ML-HSE06 hybrid DFT gives Rb2GaHg2PdCl12 (P21) an electronic permittivity of 3.30.